Estimates, from a fitted model

compound | ML-estimated direct gap [electronvolts]
cubic Cu0.6Li0.4I (F-43m, No. 216): 3.15
N5.7O0.3Sr: 4.96
PRbS10Ta2: 2.31
cubic Si0.026Ge0.966Pb0.0058Sn0.0022 (Fd-3m, No. 227): 0.75
Sn0.9In0.1S: 1.29
In4.99Rh0.01Cl9: 3.80
La1.84Bi0.16Te3: 0.83
GaP0.97As0.03: 2.38
Li2PdN2: 2.05
Tl2Se0.91S0.09: 0.71
GeS0.9Se0.1: 1.57
Fe1.4Eu0.6O3: 1.63
Y4Cu2Al12Ge3O20: 2.93
Ca5P4: 1.52
K2NaPbICl4: 4.22
Sr3Al2S6: 3.94